Estimated by a model fitted to DFT

P2/c ScNbO4(010) on F-43m CdTe(110) was studied in ML-estimated r2SCAN+rVV10, where its separation work equals 0.3 J m-2.

KDyS2(10-14) (R-3m) covered by LaGa2(10-11) (P6/mmm) was studied in ML-estimated r2SCAN+rVV10 (remark: this method failed a lab check: work of separation), where its separation work equals 0.9 J m-2.

Within ML-estimated r2SCAN+rVV10, P-6m2 WC(11-20) on P4/mbm Ta3B2(110) is found to have a separation work of 5.2 J m-2.

Within ML-estimated r2SCAN+rVV10, Si2N2O(010) (Cmc2_1) covered by NaNO3(0001) (R-3c) is found to have a separation work of 1.1 J m-2.

Within ML-estimated r2SCAN+rVV10, CeO2(111) (Fm-3m) covered by AlP(111)A (F-43m) is found to have a separation work of 2.1 J m-2.

Within ML-estimated r2SCAN+rVV10, BeS(111)B (F-43m) covered by AcH2(111) (Fm-3m) (remark: this method failed a lab check: work of separation) is found to have a separation work of 1.1 J m-2.

Pm-3m Ti3AlN(110) on I41md TaAs(101) was studied in ML-estimated r2SCAN+rVV10, where its separation work equals 3.8 J m-2.

Within ML-estimated r2SCAN+rVV10, Ca(001) on Si-ended RuSi(111) (caesium chloride structure) (remark: this method has passed no lab check, and failed one on pairs that react) is found to have an ideal work of separation (W_sep) of 2.9 J m-2.

Within ML-estimated r2SCAN+rVV10, BaMoO3(100) (Pm-3m) covered by Au(110) (Fm-3m) is found to have a separation work of 1.5 J m-2.

HoTe(100) (Fm-3m) covered by NiMnSb(100) (F-43m) was studied in ML-estimated r2SCAN+rVV10, where its separation work equals 2.1 J m-2.

Within ML-estimated r2SCAN+rVV10, Ba2In2O5(100) (Ima2) covered by ScNiBi(110) (F-43m) is found to have a separation work of 2.5 J m-2.

P4/mbm Nb3B2(100) on Immm Ti3B4(001) was studied in ML-estimated r2SCAN+rVV10, where its separation work equals 4 J m-2.

Within ML-estimated r2SCAN+rVV10, CuGaSe2(110) (I-42d) covered by ScPd3(100) (Pm-3m) (remark: this method failed a lab check: work of separation) is found to have a separation work of 1.9 J m-2.

Within ML-estimated r2SCAN+rVV10, R-3m B13C2(0001) on P-3m1 MgAl2C2(0001) (remark: this method failed a lab check: work of separation) is found to have a separation work of 3 J m-2.

Within ML-estimated r2SCAN+rVV10, rutile-type OsO2(101) with a W(110) overlayer (remark: this method has passed no lab check, and failed one on pairs that react) is found to have an ideal work of separation (W_sep) of 4.5 J m-2.

Within ML-estimated r2SCAN+rVV10, Co2MnGa(111) (Fm-3m) covered by Au(111) (Fm-3m) is found to have a separation work of 3.2 J m-2.